Estimates, from a fitted model

# ML-estimated formation enthalpy per atom [eV/atom]; ML-estimated thermal conductivity λ [W/m·K]; ML-estimated volume per atom [Å³]; ML-estimated elastic modulus [GPa]; ML-estimated bulk modulus [GPa]
tantalum nitride Ta8N, -0.32 18 16.50 239 226
PtBr2, -0.32 3.8 27.1 22.6 18.6
Co6TiCa3BaO15, -2.18 3.3 10.86 183 148
Rb4TeO4, -1.64 0.8 23.8 26.7 24.0
Ti2Lu intermetallic, -0.05 12 21.1 89 78
Rb2TeO4, -1.64 1.5 19.49 37.8 32.9
MgSrCl2O7, -1.21 1.6 14.33 49.4 40.0
MgH8Br2S4, -0.52 1.3 16.87 15.7 12.1